Estimates, from a fitted model

Columns: ML-estimated highest Γ-point phonon frequency [cm^-1]; ML-estimated enthalpy of formation from the elements [eV/atom]; ML-estimated average volume per atom [Å³]
Rb3Co6Bi12Br17 is 230, -0.68, 31.6
Na2H9Re is 1998, -0.18, 9.89
Ca2CdN2 is 581, -0.68, 17.10
Li4CdC2O6 is 1409, -1.9, 10.40
LaCu0.9Mg0.1W2O8 is 906, -2.4, 13.40
NbC0.8869Ir0.0771 is 697, -0.64, 11.74
Fe3S2 is 384, -0.42, 13.71
Ta4AsS8 is 431, -1.1, 19.12
Pr2SiNiO6 is 826, -3.1, 11.45
La2Al4S9 is 495, -1.8, 21.9
CsK2(BH4)3 is 2338, -0.39, 13.40
Ag3TeS3Cl is 372, -0.23, 23.7
AuAlSe2 is 360, -0.62, 23.4
Na2BeZnCl6 is 563, -1.8, 23.3
K2Eu2Ti3O10 is 782, -3.2, 12.81
BaInF5 is 545, -3.4, 14.64